Rough figures, taken from calculations and perturbed at random

bixbyite In2O3 (#206), Mg substitutional on In neighboring a Ti substitutional on In
functional: approximate hybrid DFT (HSE06)
pairing energy for Mg_In (q = 0) + Ti_In (q = +1) → (Mg_In-Ti_In) (q = +1) (positive = bound): -0.05 eV

diamond cubic Si (#227), substitutional Pt impurity neighboring a substitutional Sb impurity
functional: approximate hybrid DFT (HSE06)
remark: at or just beyond a band edge in HSE06
(+1/+2) level relative to the valence band maximum: -0.25 eV